Properties predicted by machine learning for known or invented materials:

Formula; Functional; Remark; Work of separation [J/m²]
tetragonal FePt (001)/orthorhombic PbZrO₃ (001) interface; ML-r2SCAN+rVV10; this method failed a lab check; 1.99
orthorhombic PtO₂ (110)/orthorhombic Mg₂SiO₄ (101) interface; ML-r2SCAN+rVV10; this method failed a lab check; 1.76